Calculated results with some random noise added

We ran approximate HSE06 on a nearest-neighbor pair of an O_i interstitial and an oxygen interstitial in alpha-quartz SiO2 (P3221) and found that its E(0/-1) − E_VBM is 4.56 eV.
We ran approximate r2SCAN on Cr(i) with charge +1 in zinc-blende BAs (unpaired electrons: 5) and found that its long-range migration barrier (in all three dimensions) is 1.59 eV.
We ran approximate HSE06 on nitrogen substituting for oxygen paired with substitutional zinc on the gallium sublattice in beta-Ga2O3 (C2/m) (remark: N_O–Zn_Ga(+6) is lower with its parts further apart; N_O–Zn_Ga(+6) may not be converged) and found that its binding energy (positive if they attract) (N_O(+4) + Zn_Ga(+1) + h⁺ → N_O–Zn_Ga(+6)) is 1.33 eV.
We ran approximate HSE06 on substitutional Ba on the Hf sublattice paired with interstitial F in monoclinic HfO2 (remark: Ba_Hf–F_i can rearrange into a lower defect) and found that its E(0/-1) − E_VBM is 0.6 eV.
We ran approximate HSE06 on calcium on the tin site in rutile SnO2 (P42/mnm) (remark: the host may rearrange around Ca_Sn(+2)) and found that its transition level above valence band (+2/+1) is -0.09 eV.
When O on the C site paired with a C vacancy in rock-salt TaC is calculated with approximate r2SCAN, the energy barrier for diffusion (excluding formation) (in all three dimensions) is 2.93 eV.
We ran approximate HSE06 on the Be_Ga-H_i complex in CuAu-type InGaAs2 (an ordered alloy) and found that its association energy for Be_Ga(-1) + H_i(+1) → Be_Ga–H_i(0) is 0.36 eV.
When a nearest-neighbor pair of a missing Mg atom and Li in place of one Mg atom in MgO (Fm-3m) is calculated with approximate HSE06, the fixed-charge binding energy for Li_Mg(-1) + v_Mg(-2) → Li_Mg–v_Mg(-3) is -0.84 eV.
When a complex of the V_O defect and a vacant Zr site at nearest-neighbour separation in zircon, ZrSiO4 is calculated with approximate HSE06 (remark: v_Zr(-4) may not be converged), the fixed-charge binding energy for v_O(+2) + v_Zr(-4) → v_O–v_Zr(-2) is 3.19 eV.
We ran approximate HSE06 on a vacancy of O next to interstitial H in Hf0.5Zr0.5O2 in hafnia's polar orthorhombic form, with Hf and Zr in alternate (001) planes and found that its -2/-3 thermodynamic level (from VBM) is 6 eV.
When P on the Se sublattice with one P atom in place of a host Se atom as its nearest neighbour in 2H-WSe2 is calculated with approximate HSE06 (remark: P_Se–P_Se(-1) has its parts in two layers), the binding energy (positive if they attract) (P_Se(-1) + P_Se(0) → P_Se–P_Se(-1)) is 0.26 eV.
We ran approximate HSE06 on Al on the Zn sublattice adjacent to an interstitial F atom in crystalline InGaZnO4, with Ga and Zn ordered in rows (remark: the host may rearrange around Al_Zn–F_i(+1); F_i can rearrange into a lower defect) and found that its binding energy of the pair in charge state +1 is 0.2 eV.
When the nearest-neighbour pair of N at an interstitial site and one P atom in place of a host N atom in wurtzite GaN is calculated with approximate HSE06, the neutral binding energy is 0.08 eV.
We ran approximate HSE06 on substitutional Na on the Zn site paired with a single Ga atom replacing Zn at nearest-neighbour distance in wurtzite ZnO (P63mc) (remark: a level of Na_Zn may be missing) and found that its binding energy for Ga_Zn(+1) + Na_Zn(-1) → Ga_Zn–Na_Zn(0) is -0.04 eV.
When Be on the Al sublattice directly beside C occupying one N site in w-AlN is calculated with approximate HSE06 (remark: Be_Al–C_N(+6) can rearrange into a lower defect; Be_Al–C_N(+6) may not be converged; C_N(+5) may not be converged), the binding energy of the +6 complex is 4.08 eV.
We ran approximate r2SCAN on Co_i with charge +1 in ZnTe (zinc-blende, unpaired electrons: 2) (remark: The search reached its limit of time before it had tried every likely hop, so a lower path is likelier than usual) and found that its long-range migration barrier (in all three dimensions) is 0.33 eV.
When Mg interstitial [+2] in orthorhombic Si2N2O is calculated with approximate r2SCAN, the migration barrier (along [0 0 1]) is 0.65 eV.
When the O vacancy immediately neighbouring Sr at a site normally held by La in hexagonal La2O3 (P-3m1) is calculated with approximate HSE06, the binding energy (positive if they attract) (Sr_La(-1) + v_O(-2) → Sr_La–v_O(-3)) is -0.31 eV.
When a complex of substitutional Be on the B sublattice and Mg substituting for B in h-BN is calculated with approximate HSE06 (remark: Be_B–Mg_B(-1) has rearranged away from the named sites; Be_B–Mg_B(-2) has rearranged away from the named sites), the -1/-2 level relative to the VBM is 2.03 eV.
We ran approximate HSE06 on a nearest-neighbor pair of a Si_N substitution and Mg in place of one Si atom in β-Si3N4 (P63/m) and found that its binding energy of the -3 complex is -0.79 eV.
When substitutional As on the Si site with the Mg_Si substitutional defect as its nearest neighbour in 4H-SiC is calculated with approximate HSE06, the transition level for +1/0 relative to the VBM is 0.72 eV.
When a vacant F site paired with a single Ca vacancy at nearest-neighbour distance in fluorite CaF2 is calculated with approximate HSE06 (remark: the host may rearrange around v_Ca–v_F(+1); the host may rearrange around v_Ca(0)), the binding energy (attraction positive) for v_Ca(0) + v_F(+1) → v_Ca–v_F(+1) is 0.84 eV.
We ran approximate HSE06 on substitutional aluminum on the carbon sublattice paired with a missing carbon atom in C (Fd-3m) and found that its binding energy for all-neutral constituents is 6.56 eV.
We ran approximate HSE06 on the S_P-Zn_In complex in zinc-blende InP (F-43m) and found that its equilibrium binding energy at mid-gap is 0.02 eV.